Estimates for ideal, clean interfaces

| formula | theory | remark | result |
|---|---|---|---|
| CuPd(110) coating on rutile-type IrO<sub>2</sub>(101) | ML-r2SCAN+rVV10 | this method has passed no lab check, and failed one on pairs that react | work of separation (WoS) 2.21 J m-2 |
| Li(110) coating on β-NaFeO2-type LiGaO<sub>2</sub>(100) | ML-r2SCAN+rVV10 | this method failed a lab check: a work of adhesion's change between two substrates | work of separation (WoS) 2.15 J m-2 |
| VIr<sub>3</sub>(110) [Pm-3m]/AlSb(110) [F-43m] | ML-r2SCAN+rVV10 | this method failed a lab check: work of separation | work of interfacial separation 3.2 J m-2 |
| Pd<sub>3</sub>S(001) [Cmcm]/Sb<sub>2</sub>Te(0001) [P-3m1] | ML-r2SCAN+rVV10 | - | work of interfacial separation 1.64 J m-2 |